{"formula": "In1 Li1 Mg2 Se4", "sg": "I-42m", "xc": "ML-DFT (r2SCAN)", "high-frequency dielectric constant ε∞ (r2SCAN)": 4.8}
{"formula": "O21 Se3 Ti2 Zr4", "sg": "P2_1", "xc": "ML-DFT (r2SCAN)", "high-frequency dielectric constant ε∞ (r2SCAN)": 4.0}
{"formula": "Cl7 Na1 O2 Y2", "sg": "C2/c", "xc": "ML-r2SCAN+U+rVV10 and HSE06", "clamped-ion dielectric permittivity ε(∞)": 2.8}
{"formula": "Co2 La2 O17 Ru1 Si2 Y2", "sg": "P2_1/c", "xc": "ML-hybrid DFT (HSE06)", "clamped-ion dielectric permittivity ε(∞)": 5.3}
{"formula": "ZnGa2TiO6", "sg": "R3", "xc": "ML-hybrid DFT (HSE06)", "clamped-ion dielectric permittivity ε(∞)": 4.4}
{"formula": "BaMn(PO4)2", "sg": "C2/m", "xc": "ML-hybrid DFT (HSE06)", "clamped-ion dielectric permittivity ε(∞)": 3.5}
{"formula": "Cd2SnSe3", "sg": "R3m", "xc": "ML-DFT (r2SCAN)", "high-frequency dielectric constant ε∞ (r2SCAN)": 9}
{"formula": "Cs3 F6 Gd1", "sg": "P2_1/c", "xc": "ML-hybrid DFT (HSE06)", "clamped-ion dielectric permittivity ε(∞)": 2.1}
{"formula": "Ba2 Cr1 Nb1 O6", "sg": "P6_3/mmc", "xc": "ML-PBEsol+U, on the structure from r2SCAN", "clamped-ion dielectric permittivity ε(∞)": 5.8}
{"formula": "Ba1 Mo1 O6 Rh1", "sg": "P312", "xc": "ML-r2SCAN and HSE06", "clamped-ion dielectric permittivity ε(∞)": 5.3}
{"formula": "Al1 Ba1 Ga1 Se4", "sg": "P4/nbm", "xc": "ML-DFT (r2SCAN)", "high-frequency dielectric constant ε∞ (r2SCAN)": 5.1}
{"formula": "Al2 As1 Bi1 S1 Te1", "sg": "Pnma", "xc": "ML-DFT (r2SCAN)", "high-frequency dielectric constant ε∞ (r2SCAN)": 8}
{"formula": "Pb1 Se2", "sg": "C2/c", "xc": "ML-r2SCAN and r2SCAN+rVV10", "clamped-ion dielectric permittivity ε(∞)": 14}
{"formula": "Cs7 Mn4 O8 Tl1", "sg": "P-31m", "xc": "ML-r2SCAN+rVV10 and HSE06", "clamped-ion dielectric permittivity ε(∞)": 3.6}
{"formula": "C12H10CdN6O3", "sg": "P-1", "xc": "ML-hybrid DFT (HSE06)", "clamped-ion dielectric permittivity ε(∞)": 2.9}
{"formula": "Br3 Cr1 F3 Na3", "sg": "P-31c", "xc": "ML-r2SCAN+U and HSE06", "clamped-ion dielectric permittivity ε(∞)": 2.6}
{"formula": "BaCr2O4", "sg": "P21/c", "xc": "ML-DFT (r2SCAN)", "clamped-ion dielectric permittivity ε(∞)": 4.8}
{"formula": "C11H12CuMoN2O9P2", "sg": "P-1", "xc": "ML-hybrid DFT (HSE06)", "clamped-ion dielectric permittivity ε(∞)": 3.0}
{"formula": "Cl3 Cu1 Rb1", "sg": "P6_122", "xc": "ML-r2SCAN+rVV10 and HSE06", "clamped-ion dielectric permittivity ε(∞)": 3.0}
{"formula": "Be3 Ni1 S4", "sg": "R3m", "xc": "ML-hybrid DFT (HSE06)", "clamped-ion dielectric permittivity ε(∞)": 5.8}
{"formula": "CaMg2MnSe4", "sg": "I4/mmm", "xc": "ML-DFT (r2SCAN)", "high-frequency dielectric constant ε∞ (r2SCAN)": 6.6}
{"formula": "Ba2 O4 P1 Rb1", "sg": "I-42m", "xc": "ML-HSE06, on the structure from r2SCAN", "HSE06 electronic dielectric constant": 3.2}
{"formula": "As4 Ba3 In3 Na3 P2", "sg": "P4/mmm", "xc": "ML-r2SCAN and r2SCAN+rVV10", "clamped-ion dielectric permittivity ε(∞)": 9}
{"formula": "O10 Rh1 Sr1 Zr4", "sg": "P4/ncc", "xc": "ML-r2SCAN+U and HSE06", "clamped-ion dielectric permittivity ε(∞)": 4.8}